* RaCu2ThS4 [Cm], (101) surface: ML-r²SCAN surface energy 0.5 J/m²
* Rh<sub>5</sub>Fe<sub>4</sub>Mg [P4/mmm, No. 123], (001)-oriented surface: ML-r²SCAN work function 3.3 eV
* TiRhGa3 [Pm-3m], (110) surface: ML-r²SCAN work function 4.4 eV
* monolayer MoSSe (Se side down) on Al(110): ML-r2SCAN+rVV10 with HSE06 band edges (remark: this method failed a lab check) electron barrier 0.6 eV
* cubic C(100)/rhombohedral MgAl<sub>2</sub>Se<sub>4</sub>(0001) heterojunction: ML-r2SCAN+rVV10 with HSE06 band edges valence offset (film less substrate) -0.9 eV
* glassy MoCH (atomic ratio Mo:C:H = 13:64:23, 2.372 g/cc): ML-r2SCAN+rVV10 (remark: a learned potential made the glass) formation energy 0.3 eV/atom
* MgGeTeO<sub>6</sub> [P-31c, No. 163], neutral Vac<sub>Te</sub>, Te-rich: ML-r²SCAN defect formation energy 10.7 eV
* ScZn<sub>12</sub>/CdS(000-1) interface: ML-r²SCAN interface energy -0.1 J/m²
* Sc6MnNi [I4/mmm]: ML-r²SCAN bulk modulus 62 GPa
* VAg<sub>3</sub>S<sub>4</sub> [P-43m, No. 215], interstitial vanadium: ML-HSE06 (remark: further charges may be stable) transition level above valence band (+1/0) 0.9 eV
* Nb<sub>12</sub>N<sub>13</sub> [P2<sub>1</sub>/c, No. 14], (100)-oriented surface: ML-r²SCAN work function 3.4 eV
* GaLaCaGeO<sub>6</sub> [Pc, No. 7], (010)-oriented surface: ML-r2SCAN+rVV10 ionization potential 6.5 eV
* Ti<sub>2</sub>PuO<sub>6</sub> [P-1, No. 2], (100)-oriented surface, from the bulk band edges: ML-r²SCAN ionization potential 6.9 eV
* In<sub>3</sub>Ti<sub>2</sub>Li [P-3m1, No. 164], (11-20)-oriented surface: an ML model of the study of adsorption in HSE06+D4 (starting from r2SCAN's structures) adsorption energy of CO by HSE06+D4 -2.2 eV
* C<sub>17</sub>H<sub>14</sub>FeN<sub>2</sub>O<sub>4</sub> [P-1, No. 2]: ML-r2SCAN+rVV10 shear modulus 7 GPa
* Tl in Pd at 850 K: ML-r²SCAN free energy of segregation to grain boundaries -0.3 eV